Source of all values: a machine-learned model estimating the named method's output, not calculations or measurements. Some random noise has been added.

The table lists the estimated r2SCAN solute segregation energy (energy with the dopant at its preferred interface site less that with it in the semiconductor) for a single Zn atom replacing Si sitting between the Cr3Si (A15) film and the Si(110) surface (remark: an idealized interface) as -2.11 eV.
Property: defect-pair binding energy; system: the nearest-neighbour pair of an extra Pt atom between lattice sites and substitutional Bi in Ge (Fd-3m) (remark: all defects neutral); estimated HSE06 value: about 0.4 eV.
For Co(0001) in contact with ZrO2(001) (baddeleyite structure) across an interface containing C at 0.13 monolayer coverage (remark: not checked against measurements), the estimated r2SCAN interfacial work of separation is 1.73 J/m².
Property: capture energy (drop in energy on adding one neutral interstitial to the neutral cluster); system: F at an interstitial site trapped by a vacancy decorated with one In on adjacent substitutional sites in silicon; estimated HSE06 value: about 2.52 eV.
The estimated HSE06 prediction for the binding energy (neutral pair relative to its separate neutral parts, positive if bound) of a pair of adjacent defects in monolayer MoTe2 comprising the Fe-on-Te substitution and an adsorbed vanadium atom is 1.7 eV.
In estimated r2SCAN, the bulk-to-interface segregation energy associated with the Be_Si substitutional defect at the V (bcc)/SiGe(001) interface (remark: an idealized interface) is -1.2 eV.
Here the relaxed work of adhesion for the NiAl(110)-on-Ni2Si(210) (Co2Si structure) interface carrying Cl impurities at 2.4e14 cm⁻² (remark: this method has passed no lab check, and failed one on pairs that react) is given by estimated r2SCAN+rVV10 as 1.3 J/m².
The estimated HSE06 prediction for the binding energy (drop in energy from two distant neutral defects to one neutral pair) of the first-neighbour pair formed by an interstitial Mn atom and substitutional Cu on the Si site in SiGe is 2.1 eV.
The predicted pair binding energy (energy of the isolated neutral defects minus that of the neutral pair) for Sc2O3 containing the Be-on-Sc substitution and the Sc monovacancy as nearest neighbours, using estimated HSE06, is 0.07 eV.
For Sb(0001) bonded to wurtzite-type AlN(11-20) with B at an areal density of 2.8 nm^-2 in between (remark: this method failed its lab check), we find the estimated r2SCAN+rVV10 relaxed work of separation (cost per unit area of detaching the film, with the impurity on the more favourable face) to be 0.8 J/m².
We consider silicon containing O substituting for Si and Ni at an interstitial site as nearest neighbours (remark: all defects neutral), for which the estimated HSE06 pair binding energy is 1.6 eV.
The predicted binding energy (neutral pair relative to its separate neutral parts, positive if bound) for the Fe_i defect in the first coordination shell of a single Ta interstitial in AlN, using estimated HSE06, is about 1.4 eV.
The table lists the estimated HSE06 incremental interstitial binding energy for the vacancy-dopant cluster N2V in Si with an extra Sc atom between lattice sites attached (remark: all defects neutral) as about 3.9 eV.
With estimated r2SCAN, the segregation energy (dopant energy at the best interface site minus that inside the semiconductor) for a single Be atom replacing Si located at the Si(110)/IrSn2 (relaxed from COD 9009019) boundary (remark: an idealized interface) is -2.06 eV.
The work of separation (relaxed, with the impurity staying on whichever surface gives the lower energy) for the Au(111)-on-FeSi-type RhSi(001) interface carrying O at a coverage of 0.87 ML (remark: not checked against measurements), according to estimated r2SCAN, is about 0.4 J/m².
